{"compound": "Ta2Al4W", "space_group": "P-1", "method": "ML-DFT-r2SCAN", "percentage of solar radiation absorbed by an opaque slab [%]": 46}
{"compound": "CaSr4Zn2", "space_group": "Cmmm", "method": "ML-DFT-r2SCAN", "percentage of solar radiation absorbed by an opaque slab [%]": 34}